* hexagonal zirconium in P6_3/mmc, dilute Ru impurity: ML-r²SCAN heat of solution from its element 0.4 eV
* rhombohedral Er12V8C19 in R-3m: ML-LDA formation energy -0.6 eV per atom
* tungsten, dilute Ba impurity: ML-r²SCAN heat of solution from its element 7.3 eV
* trigonal VZn2Si2NiRu2 in P3m1: ML-r²SCAN shear modulus 68 GPa
* Sb(0001)/LaScO3(010) interface: ML-r²SCAN+rVV10 with HSE06 band edges electron barrier 2.9 eV
* monoclinic ZnHg3Ru4O12 in P2_1: ML-HSE06 estimated band gap 1.1 eV
* film of amorphous Sc0.8Ta0.2O1.24N0.31 on GaAs: ML-r²SCAN with hybrid band edges (remark: a learned potential made the glass; this method failed a lab check) electron barrier 1.5 eV
* tetragonal Cu2AlInSe4 in I-4, chromium replacing aluminum, under the most favorable growth conditions for the defect: ML-r²SCAN with HSE06 band edges (remark: further charges may be stable) formation energy with Fermi level in mid gap 0.9 eV